| crystal | space group | method | 13 component of the elastic stiffness tensor in Voigt notation [GPa] |
|---|---|---|---|
| MgPtIn$_2$ | Pnma | ML-DFT-r2SCAN | 58 |
| Sm$_2$TaIr$_4$Si$_3$ | P-4m2 | ML-DFT-r2SCAN | 147 |